1. face-centered cubic Ag, dilute Fe impurity: ML-r2SCAN heat of solution from its element 1.23 eV
2. crystalline TaN electrode on a-SiO₂: ML-r2SCAN (remark: a learned potential made the glass; this method failed a lab check) effective work function 4.78 eV